Throughout this document, values are a machine-learned model's estimates of what the named functional would produce, not calculations or measurements. Some random noise has been added.

Q: What is the ML-estimated r2SCAN dopant segregation energy (positive if the dopant prefers the semiconductor interior to every interface site) for the Co interstitial at the Si(001) face beneath a layer of CaGe (remark: an idealized interface)? A: -1.3 eV.
Evaluating the interfacial segregation energy (energy at the preferred interface site, taking the semiconductor interior as zero) for the Cu interstitial at the buried interface of NbCr2-covered Si(001) (remark: an idealized interface) with ML-estimated r2SCAN gives -1.9 eV.
At the ML-estimated r2SCAN+rVV10 level, the impurity-modified work of separation for rock salt-type HfC(001) covered first with N at a dose of 9.3e14 cm^-2 and then with Al3Sc(111) (remark: this method has passed no lab check, and failed one on pairs that react) is 0.8 J/m2.
The ML-estimated HSE06 functional places the pairwise binding energy for the O_i defect paired with an extra Cr atom between lattice sites at nearest-neighbour distance in ZnSe (F-43m) (remark: all defects neutral) at about 3.2 eV.
With the ML-estimated HSE06 functional, the binding energy (neutral pair relative to its separate neutral parts, positive if bound) for rutile GeO2 containing the N_O substitutional defect and vanadium at an interstitial site as nearest neighbours works out to about 3.7 eV.
Question: For an interstitial Li atom bound to a monovacancy with two Si substituted in its first shell in germanium, what is the incremental binding energy (separate cluster and interstitial minus the combined complex, all neutral) in ML-estimated HSE06? Answer: about 1.6 eV.
Modelling the Bi_Ge substitutional defect with the B_i defect as its nearest neighbour in SiGe, ordered as zinc blende (the real alloy is random) with ML-estimated HSE06, one finds that the pair binding energy (energy of the isolated neutral defects minus that of the neutral pair) is 0.95 eV.
Our ML-estimated r2SCAN estimate of the interfacial segregation energy for Sn on a host lattice site at the ScIn3 (relaxed from COD 1539387)/Si(001) interface (remark: an idealized interface) is about -0.5 eV.
If you need the interface segregation energy for substitutional In at the buried interface of Pb (fcc)-covered SiGe(110) (remark: an idealized interface), ML-estimated r2SCAN gives -0.6 eV.
Based on ML-estimated r2SCAN, the segregation energy per atom (most stable interface position minus a position inside the semiconductor) for an interface between Au3Cu (relaxed from COD 1510492) and Si(001) containing an interstitial C atom (remark: an idealized interface) is estimated at -1.2 eV.
Method: ML-estimated r2SCAN; property: segregation energy per dopant atom; structure: the Li/Si(001) heterointerface hosting Ti at an interstitial site (remark: an idealized interface); value: about -0.6 eV.
The full dissociation energy (cost of separating the cluster into a vacancy and individual dopants, all neutral) that ML-estimated HSE06 assigns to a vacant site bordered by one B and one C in substitutional positions in Si (Fd-3m) is 1.79 eV.
[ML-estimated HSE06] The binding energy (drop in energy from two distant neutral defects to one neutral pair) for Se occupying one O site and the N interstitial side by side in θ-Al2O3 is about 0.03 eV.
Modelling the Ag_i defect at the buried interface of BaGe6 (relaxed from COD 4341768)-covered Si(110) (remark: an idealized interface) with ML-estimated r2SCAN, one finds that the dopant segregation energy (positive if the dopant prefers the semiconductor interior to every interface site) is -2.35 eV.
This section concerns one Li atom in an interstitial position at the Si(001) face beneath a layer of ZrGe2 (remark: an idealized interface), whose dopant segregation energy (positive if the dopant prefers the semiconductor interior to every interface site) in ML-estimated r2SCAN is about -0.70 eV.
For a system consisting of a single Cu atom replacing Si next to Y substituting for Ge in SiGe (F-43m) (remark: all defects neutral), the ML-estimated HSE06 defect-pair binding energy is 2.28 eV.
